Values estimated by a neural network (not simulated directly):

a trigonal AuAg₈F₆(0001) slab (space group P3̄, No. 147) was studied in ML-DFT (r2SCAN), where its work function equals 5.90 eV.